Properties predicted by machine learning for real and hypothetical materials

When amorphous Ti25.3Hf8O66.7 is calculated with ML-r2SCAN+rVV10 (remark: a learned potential made the glass), the formation energy is -3.41 eV atom⁻¹.

When AlNiTa glass (atomic ratio Al:Ni:Ta = 77:14:9) is calculated with ML-r²SCAN (remark: a learned potential made the glass), the formation energy is -0.13 eV atom⁻¹.

When amorphous Al19.3Zr11.4Ta5O64.3 is calculated with ML-r2SCAN+rVV10 (remark: a learned potential made the glass), the formation energy is -3.34 eV atom⁻¹.

When amorphous Ti92Sr8 oxide is calculated with ML-r2SCAN+rVV10 (remark: a learned potential made the glass), the formation energy is -3.32 eV atom⁻¹.

When amorphous Fe72B12Ti10Ni6 is calculated with ML-r²SCAN (remark: a learned potential made the glass), the formation energy is 0.02 eV atom⁻¹.

When amorphous SbTeSeS (atomic ratio Sb:Te:Se:S = 51:18:15:16) is calculated with ML-r2SCAN+rVV10 (remark: a learned potential made the glass), the formation energy is -0.06 eV atom⁻¹.

We ran ML-r2SCAN+rVV10 on amorphous Al71Y22Si7 oxide (remark: a learned potential made the glass) and found that its formation energy is -3.36 eV atom⁻¹.

We ran ML-r2SCAN+rVV10 on amorphous Hf27.2Zr2Ta2.3Al1.7O66.8 (remark: a learned potential made the glass) and found that its formation energy is -3.66 eV atom⁻¹.

We ran ML-r2SCAN+rVV10 on amorphous Zr30.1Ca10.6O36.8N22.6 (remark: a learned potential made the glass) and found that its formation energy is -2.78 eV atom⁻¹.

When amorphous GeSiSbS (atomic ratio Ge:Si:Sb:S = 30:17:35:18) is calculated with ML-r2SCAN+rVV10 (remark: a learned potential made the glass), the formation energy is 0.01 eV atom⁻¹.

When TiFe glass (atomic ratio Ti:Fe = 84:16, ρ = 2.528 g/cm³) is calculated with ML-r2SCAN+rVV10 (remark: a learned potential made the glass), the formation energy is 0.19 eV atom⁻¹.

We ran ML-r2SCAN+rVV10 on amorphous GePSe (atomic ratio Ge:P:Se = 27:18:55) (remark: a learned potential made the glass) and found that its formation energy is -0.10 eV atom⁻¹.